Machine-learning estimates:

Crystal & Functional & Remark & Estimated optical band gap Eg from the Tauc plot [eV] \\
\hline
melt-quenched amorphous Mg0.39Nb0.36Zr0.21Si0.04O1.79 & ML-r²SCAN with HSE06's shift & a learned potential made the glass; this method failed a lab check & 4.49 \\
melt-quenched amorphous Se0.6Te0.21Sb0.12Ge0.07 & ML-r²SCAN with HSE06's shift & a learned potential made the glass; this method failed a lab check & 1.06 \\
melt-quenched amorphous aluminum lanthanum oxynitride (Al0.67La0.33O0.947N0.368) & ML-r²SCAN with HSE06's shift & a learned potential made the glass; this method failed a lab check & 4.21 \\
melt-quenched amorphous La0.81Si0.1Al0.09Ox & ML-r²SCAN with HSE06's shift & a learned potential made the glass; this method failed a lab check & 5.21 \\
amorphous Sb10Se42Te48 & ML-r²SCAN with HSE06's shift & a learned potential made the glass; this method failed a lab check & 0.67 \\
melt-quenched amorphous Hf0.51Sr0.29Na0.2O1.41 & ML-r²SCAN with HSE06's shift & a learned potential made the glass; this method failed a lab check & 5.27 \\
amorphous Hf57Sc33Ti10 oxide & ML-r²SCAN with HSE06's shift & a learned potential made the glass; this method failed a lab check & 4.47 \\
melt-quenched amorphous tin zinc indium oxide (Zn/(Sn+Zn+In) = 0.28, In/(Sn+Zn+In) = 0.23) & ML-r²SCAN with HSE06's shift & a learned potential made the glass; this method failed a lab check & 2.12 \\
amorphous Sb30Si11Te59 & ML-r²SCAN with HSE06's shift & a learned potential made the glass; this method failed a lab check & 0.86 \\
melt-quenched amorphous Se0.39Te0.34Ge0.27 & ML-r²SCAN with HSE06's shift & a learned potential made the glass; this method failed a lab check & 0.96 \\
melt-quenched amorphous GeTiSiOx (Ge:Ti:Si = 46:37:17) & ML-r²SCAN with HSE06's shift & a learned potential made the glass; this method failed a lab check & 4.67 \\
amorphous Si57Al31Ca12 oxynitride with 31% N & ML-r²SCAN with HSE06's shift & a learned potential made the glass; this method failed a lab check & 5.44 \\